Output of a DFT surrogate for real and hypothetical materials (not calculations).

Sr₅AgZn₂(411) slab (I4/mcm, #140) by ML-r2SCAN => surface energy σ 0.5 J/m^2
Li3AlO3 (P-1), (010) surface by ML-r²SCAN+rVV10 => surface energy σ 0.9 J/m^2